Machine-learning estimates, not calculations

- SiC, As_C with a neighbouring V_C, q = -1, 4H: surrogate r2SCAN migration barrier 4.14 eV